These calculated values have been blurred a little, so none is exact

formula	case	theory	remark	rate-limiting migration barrier (along [0 0 1]) [eV]
GeO2	interstitial Ta atoms carrying total charge +2, α-quartz, unpaired electrons: 1	approximate r2SCAN	In r2SCAN a form with the displaced host atom further from the guest, or the host further rearranged, lies up to 0.3 eV below the lowest compact form	1.3